Here we consider YGaB2P2O11, which has an ML-estimated band gap of 7.3 electron-volts.
NaCoH$_{4}$ has an ML-estimated enthalpy of formation ΔH_f of -0.17 eV atom⁻¹.
For La$_{2}$MnGe$_{2}$ (P4/mbm, no. 127): ML-estimated Knoop hardness ≈ 2.27 GPa
Typical value at room temperature, ML-estimated static permittivity of GaO6SbSr2: 17.2
SmZnAs$_{0.95}$P$_{0.05}$S — ML-estimated band gap: 1.83 electronvolts
The ML-estimated band gap of Nd$_{3}$ZrBrN$_{6}$ is close to 1.62 electron volts.
Take the ML-estimated band gap of Sn$_{2}$SbS$_{1.6}$Se$_{0.4}$I$_{3}$ to be 1.6 eV.
YSmRu$_{4}$    ML-estimated Debye temperature    234 K